Estimates, from a fitted model

# ML-estimated band gap [eV]; ML-estimated atomic volume [Å³]
NaFe(SO4)2, 2.55 12.43
LiCdAs, 0.60 20.2
Tl₂ZnSnSe₄, 1.25 27.0
Sr₂SiS₄, 3.87 24.4
EuZnOSe, 1.99 19.58
Ge₀.₅Si₀.₅O₂, 6.80 12.83
ScClO, 5.73 17.89
LiSnP (P6₃mc, no. 186), 0.88 21.7
Li₀.₉₁Ag₀.₀₉AlSe₂, 3.60 22.8
La0.0102Al1.0098In1.96Ga1.02P4, 2.20 22.7
InKSe₃Zn, 2.37 28.4
Cu2GeS2.32Se0.68, 1.53 19.22
Ni0.8Mn0.2S, 0.68 15.25
Li₃CrGa₃PSe₁₀, 1.87 23.7
MoW₀.₆Sn₀.₄S₄, 1.48 19.09
In₀.₆₁Ga₀.₃₉As, 0.67 25.7
KCu₂I₃, 3.47 32.9
Mg₀.₇₅Ba₀.₂₅Y₂Te₄, 1.46 33.2
In1.99Ca0.01Se3, 1.76 28.3
Li₆SeN₄, 2.61 10.60
BiOBr₀.₀₅I₀.₉₅, 1.74 24.4
Tl₂Te₂.₈₅S₀.₁₅, 0.65 33.5
Ba4SnSb4, 0.51 38.8
Zn3SbN, 0.54 16.29
Ba₃Gd₆Tm₂S₁₅, 2.37 24.7
Dy₃Al₀.₅SiS₆.₉₈Se₀.₀₂, 2.57 20.8
CdGa₈Te₁₃, 1.27 31.3
SrLu₀.₂Yb₁.₈O₄, 4.35 14.02
SbNaAs₂S₆, 1.96 23.8
YHSe₀.₉₅S₀.₀₅, 2.17 17.17
Rb₀.₉Si₀.₁H, 3.50 25.0
KSiIn₃O₇, 3.93 13.25